Surrogate-model predictions

formula; method; remark; result
YH2(110) (Fm-3m)/GaN(11-20) (P6_3mc); ML-predicted r²SCAN+rVV10; this method failed a lab check: work of separation; work of interfacial separation 1.7 J m-2
Mg2Si(110) (Fm-3m)/MnTiO3(0001) (R-3); ML-predicted r²SCAN+rVV10; -; work of interfacial separation 1.5 J m-2
Ti(10-11) (P6_3/mmc)/Nb(110) (Im-3m); ML-predicted r²SCAN+rVV10; -; work of interfacial separation 4.3 J m-2
AuZn(110) (Pm-3m)/MgBe2N2(10-11) (P-3m1); ML-predicted r²SCAN+rVV10; this method failed a lab check: work of separation; work of interfacial separation 0.9 J m-2
P4/mmm MnIr(110) on P21212 Pd7Se4(100); ML-predicted r²SCAN+rVV10; -; work of interfacial separation 3.2 J m-2
CoSi2(110) (Fm-3m)/Ti2O(01-11) (P-3m1); ML-predicted r²SCAN+rVV10; -; work of interfacial separation 3.5 J m-2
Pm-3m ThRh3(100) on I4/mmm Pt2Si(112); ML-predicted r²SCAN+rVV10; -; work of interfacial separation 3.8 J m-2
MoC(11-20) (P-6m2)/WB2(10-12) (P6_3/mmc); ML-predicted r²SCAN+rVV10; -; work of interfacial separation 3.5 J m-2
Cmcm ScSi(010) on I-4 Cu2ZnGeTe4(001); ML-predicted r²SCAN+rVV10; this method failed a lab check: work of separation; work of interfacial separation 1.8 J m-2
PtSb(10-11) (P6_3/mmc)/ZrN(100) (Fm-3m); ML-predicted r²SCAN+rVV10; -; work of interfacial separation 2.2 J m-2
Bi(0001)/TaSi2(0001) interface; ML-predicted r²SCAN+rVV10; this method has passed no lab check, and failed one on pairs that react; work of separation (WoS) 1.2 J m-2
Pnma GeSe(100) on R-3m CdCl2(0001); ML-predicted r²SCAN+rVV10; -; work of interfacial separation 0.2 J m-2
HoMg(110) (Pm-3m)/HfTe3(001) (P2_1/m); ML-predicted r²SCAN+rVV10; -; work of interfacial separation 1.7 J m-2
Fm-3m Ca(110) on I4/m Zr5Te4(110); ML-predicted r²SCAN+rVV10; -; work of interfacial separation 1.1 J m-2
Cmcm DyCl3(010) on R-3m Bi2Te2S(0001); ML-predicted r²SCAN+rVV10; -; work of interfacial separation 0.2 J m-2
ThGe(100) (Fm-3m)/YB6(110) (Pm-3m); ML-predicted r²SCAN+rVV10; -; work of interfacial separation 2.2 J m-2